Machine-learning estimates, not calculations

crystal	theory	remark	result
P-6m2 WN(10-10) on R-3m NaInS2(10-11)	surrogate r2SCAN+rVV10	this method failed a lab check: work of separation	ideal work of separation (W_sep) 0.3 J/m^2
tetragonal PdHg(101) covered by hexagonal NbSi2(10-11)	surrogate r2SCAN+rVV10	-	ideal work of separation (W_sep) 2.6 J/m^2
Al(111) bonded to Ga2O3(11−20) (corundum structure)	surrogate r2SCAN+rVV10	this method failed a lab check: a work of adhesion's change between two substrates	separation work 1.8 J/m^2
Fm-3m TiN(100) on Pmn21 AgCd2GaS4(100)	surrogate r2SCAN+rVV10	this method failed a lab check: work of separation	ideal work of separation (W_sep) 0.9 J/m^2